Estimates for ideal, clean interfaces

1. Au(111)/ZrO2-terminated cubic perovskite-structured BaZrO$_{3}$(001) interface: surrogate r2SCAN+rVV10 (remark: this method failed a lab check: a work of adhesion's change between two substrates) ideal work of separation 0.89 J/m²